ML estimates for possibly hypothetical materials (not simulated directly).

Calculations on IrPt4Pd in F-43m with ML-r²SCAN yield a spin polarization of the current of 2 %.
Calculations on NaHf₃₀TaBi₈ in P4/mmm with ML-r²SCAN yield an imaginary part of the dielectric function at 633 nm of 20.3.
Calculations on BaMgTe2 in P21/c (at 300 K) with ML-r2SCAN+rVV10 yield a lattice component of thermal diffusivity of 0.77 mm²/s.
Calculations on LuSc₂WRu₄ in R-3m with ML-r²SCAN yield a cohesive energy of 6.17 eV atom⁻¹.